Surrogate-model predictions for real and hypothetical materials

formula	space group	functional	refractive index at 589 nm (E ⊥ c)
MgIn2SnO6	R-3	ML-r²SCAN+U shifted to the HSE06 gap	1.99